Estimated by a model fitted to DFT

With ML-r2SCAN+rVV10, we obtain for orthorhombic Zr$_3$AlN(010)/bcc Ta(110) a work of separation W$_{sep}$ of 4.28 J m⁻². Calculations on tetragonal V$_8$N(110)/hexagonal LaSeF(10$\bar{1}$0) with ML-r2SCAN+rVV10 (remark: this method failed a lab check: work of separation) yield a work of separation W$_{sep}$ of 1.16 J m⁻². With ML-r2SCAN+rVV10, we obtain for Fm-3m Co2MnSi(111) on P63/mmc Lu(10-10) a work of separation W$_{sep}$ of 4.13 J m⁻². With ML-r2SCAN+rVV10, we obtain for cubic TiW(100) [bcc (100)]/tetragonal HfO$_2$(001) (remark: this method failed a lab check: work of separation) a work of separation W$_{sep}$ of 2.35 J m⁻². Calculations on I41md NbAs(001) on P63/mmc Tc(0001) with ML-r2SCAN+rVV10 yield a work of separation W$_{sep}$ of 4.84 J m⁻². With ML-r2SCAN+rVV10, we obtain for cubic Ca(110)/cubic Mo$_3$Si(110) a work of separation W$_{sep}$ of 2.44 J m⁻². With ML-r2SCAN+rVV10, we obtain for tetragonal WSi$_2$(101)/orthorhombic ZnGeN$_2$(100) (remark: this method failed a lab check: work of separation) a work of separation W$_{sep}$ of 2.42 J m⁻². Calculations on cubic Sc$_3$InN(110)/cubic CuI(110) with ML-r2SCAN+rVV10 (remark: this method failed a lab check: work of separation) yield a work of separation W$_{sep}$ of 1.69 J m⁻². Calculations on fcc Cu(111)/CsCl-type TmTl(111) with ML-r2SCAN+rVV10 yield a work of separation W$_{sep}$ of 2.32 J m⁻². Calculations on tetragonal Cr$_5$B$_3$(101)/cubic TiIr$_3$(110) with ML-r2SCAN+rVV10 yield a work of separation W$_{sep}$ of 5.73 J m⁻². Calculations on C15 ZrW$_2$(110)/cubic Rb$_2$S(110) with ML-r2SCAN+rVV10 (remark: this method failed a lab check: work of separation) yield a work of separation W$_{sep}$ of 1.32 J m⁻². Calculations on L12 ThRh$_3$(111)/cubic Pd$_3$Sn(111) with ML-r2SCAN+rVV10 yield a work of separation W$_{sep}$ of 3.61 J m⁻². Calculations on orthorhombic P(010)/monoclinic Ga$_4$GeO$_8$(20$\bar{1}$) with ML-r2SCAN+rVV10 yield a work of separation W$_{sep}$ of 0.26 J m⁻². Calculations on β′-NbRu(111)/monoclinic Nb$_2$Se(100) with ML-r2SCAN+rVV10 yield a work of separation W$_{sep}$ of 2.95 J m⁻². Calculations on P63/mmc La(0001) on Fm-3m HfN(100) with ML-r2SCAN+rVV10 yield a work of separation W$_{sep}$ of 2.1 J m⁻². Calculations on cubic La(111)/rocksaline MgMoN$_2$(0001) with ML-r2SCAN+rVV10 (remark: this method failed a lab check: work of separation) yield a work of separation W$_{sep}$ of 2.28 J m⁻². Calculations on bcc Nb(110)/hexagonal Pd$_2$Si(10$\bar{1}$0) with ML-r2SCAN+rVV10 yield a work of separation W$_{sep}$ of 4.03 J m⁻². With ML-r2SCAN+rVV10, we obtain for P63/mmc WSe2(0001) on R-3m CuAlO2(01-12) a work of separation W$_{sep}$ of 0.4 J m⁻². With ML-r2SCAN+rVV10, we obtain for hexagonal NiSb(0001)/trigonal Ho$_2$O$_2$Se(0001) (remark: this method failed a lab check: work of separation) a work of separation W$_{sep}$ of 2.2 J m⁻². Calculations on I4/mmm TiGa3(112) on P-43m Cu3VS4(100) with ML-r2SCAN+rVV10 (remark: this method failed a lab check: work of separation) yield a work of separation W$_{sep}$ of 1.46 J m⁻². Calculations on rhombohedral Ni$_3$C(11$\bar{2}$3)/orthorhombic HfSi$_2$(001) with ML-r2SCAN+rVV10 yield a work of separation W$_{sep}$ of 3.91 J m⁻². Calculations on cubic LaSe(100)/orthorhombic Cr$_3$C$_2$(001) with ML-r2SCAN+rVV10 yield a work of separation W$_{sep}$ of 2.06 J m⁻². Calculations on cubic LaSn$_3$(110)/NiAs-type RhTe(10$\bar{1}$0) with ML-r2SCAN+rVV10 yield a work of separation W$_{sep}$ of 1.4 J m⁻². With ML-r2SCAN+rVV10, we obtain for tetragonal CoSn$_2$(101)/hcp Er(0001) a work of separation W$_{sep}$ of 2.8 J m⁻².